Estimates, from a fitted model

# ML-estimated bulk modulus [gigapascals]; ML-estimated volume per atom [Å³]; ML-estimated thermal conductivity [W/(m K)]
K₀.₁₅Cs₃.₈₅PbBr₆ = 10.5, 42.5, 0.286
Ge₉H₁₀ = 17.2, 17.44, 13.2
SrAs6 (Fddd) = 33.8, 25.6, 1.63
LaS13 = 13.4, 26.3, 1.25
La2O13Sr2Zr4 = 151, 14.16, 1.96
iron dicarbide (FeC₂) = 225, 8.37, 47.7
Zr4BS7 = 88, 19.14, 5.7
BaYb2O4 = 119, 15.02, 2.78
VTaMo = 232, 15.86, 47.7
WY₆Sm₄Sr₂O₂₀ = 145, 14.33, 1.93
K7MgGe3F21 = 30.2, 14.29, 1.95
MnHS₂ = 34.6, 16.70, 3.23
Cu2Mo3O8 = 193, 10.92, 3.91
PbCo = 103, 18.46, 11.9
SrCaMgP₂O₈ = 84, 12.28, 1.77
yttrium disulfide (YS₂) (Pnma, No. 62) = 84, 20.3, 2.64
Zr₀.₈Hf₀.₂PtV = 187, 16.75, 3.66
CdZnSbF = 54, 20.1, 1.60
Nd2O2SnN2 = 143, 14.97, 3.68
HfTaClCr = 115, 17.94, 6.1
WNb₂ (P6₃/mmc, No. 194) = 218, 17.23, 63
DyAs₂ = 80, 21.5, 5.5
Tl5PdSeBr11 = 15.7, 32.2, 0.334
Na₂CeP₂O₈ = 63, 13.09, 2.91
CdEr = 65, 24.9, 22.1
SrDy2Fe2O7 = 164, 12.30, 3.91
Eu₀.₄₂Ni₄Sb₇.₀₁Sn₄.₉₉ = 82, 22.6, 15.5